Surrogate-model predictions

At the surrogate r²SCAN+rVV10 level, an orthorhombic Cu3Sn (001)/fcc Ni (110) junction shows an ideal work of separation of 3.19 J m⁻².